# Surrogate-model predictions for known or invented materials (not calculations)

| formula | symmetry | method | bulk modulus [GPa] |
|---|---|---|---|
| tetragonal Sm₈Pd₇ZnAs₁₆ | #119 | ML-DFT (r2SCAN) | 97 |
| monoclinic SrY₂ThTe₆ | #12 | ML-r2SCAN+rVV10 | 26.4 |
| orthorhombic TaSi₂IrS₇ | #62 | ML-DFT (r2SCAN) | 28.4 |
| Fe3NiIrRh4 | Pm | ML-DFT (r2SCAN) | 227 |
| orthorhombic YAg₉Au₁₇ | #44 | ML-DFT (r2SCAN) | 128 |
| HoV6Zn6RhO19 | Aem2 | ML-DFT (r2SCAN) | 190 |
| orthorhombic Co₅Ga₂P | #55 | ML-DFT (r2SCAN) | 193 |
| tetragonal In₄GaBi | #123 | ML-DFT (r2SCAN) | 41.0 |